Predictions of a model fitted to DFT for possibly hypothetical materials.

| compound | theory | remark | unrelaxed work of separation [J/m²] |
|---|---|---|---|
| Ga3Zn/a-SiO2 | ML-r2SCAN | a learned potential made the glass | 0.2 |